These calculated values have been blurred a little, so none is exact.

The entry for SrSi on Si(111), with segregated Se (remark: this method failed its lab check) records the approximate r2SCAN with HSE06 band edges hole injection barrier as 0.67 eV.
Going by approximate HSE06 (VASP, unrelaxed), the electron Schottky barrier shift ΔφBn for substitutional S on Si site 1 (3 Ge and 1 Si neighbors) in layer 2 of the a-Ti0.50(Si,Ge)0.50/Si0.5Ge0.5 interface (sample 10) should be about -0.53 eV.
The predicted E(+/0) - E_VBM for the C-Ge pair (C_N–Ge_Ga) in GaN, using approximate HSE06 hybrid DFT, is about 0.29 eV.
Turning to the C-vacancy pair (C_N–V_N) in AlN, the approximate HSE06 hybrid DFT E_CBM - E(2+/+) amounts to about 4.8 eV.
